Surrogate-model predictions

[ML-DFT-HSE06] zinc-blende GaAs in F-43m, Re on Ga's site next to interstitial Li: pair binding energy for Re_Ga⁰ + Liᵢ⁺¹ -> (Re_Ga–Liᵢ)⁺¹ (energy cost of separating the pair) = 0.17 eV
[estimated DFT-HSE06] rutile GeO2 in P42/mnm, C on Ge's site next to interstitial Co: pair binding energy for C_Ge⁰ + Coᵢ⁺¹ + 2 e⁻ -> (C_Ge–Coᵢ)⁻¹ (energy cost of separating the pair) = 1.55 eV
[ML-predicted DFT-HSE06] o-hafnium oxide in Pca2₁, vacancy–Hf defect pair (Vac_Hf–Hf_O): pair binding energy for Hf_O⁺¹ + Vac_Hf⁻⁴ -> (Hf_O–Vac_Hf)⁻³ (energy cost of separating the pair) = 3.03 eV
[ML-DFT-HSE06] α-quartz silica, Sb–Li defect pair (Sb_Si–Li_Si): pair binding energy for Fermi level in the middle of the gap (energy cost of separating the pair) = 3.04 eV
[surrogate DFT-HSE06] corundum (alumina), Ni–Nb defect pair (Niᵢ–Nb_Al): pair binding energy for Nb_Al⁺¹ + Niᵢ⁺¹ -> (Nb_Al–Niᵢ)⁺² (energy cost of separating the pair) = 0.2 eV
[estimated DFT-HSE06] gallium nitride, C–Nb defect pair (Cᵢ–Nb_Ga): pair binding energy for Nb_Ga⁺¹ + Cᵢ⁰ -> (Nb_Ga–Cᵢ)⁺¹ (energy cost of separating the pair) = 1.35 eV
[ML-DFT-HSE06] β-silicon nitride, O–Sb defect pair (Oᵢ–Sb_Si): pair binding energy for Fermi level in the middle of the gap (energy cost of separating the pair) = 2.05 eV
[surrogate DFT-HSE06] cubic Sc2O3 in Ia-3, Zr on Sc's site next to interstitial Fe: pair binding energy for Zr_Sc⁰ + Feᵢ⁰ -> (Zr_Sc–Feᵢ)⁰ (energy cost of separating the pair) = 0.49 eV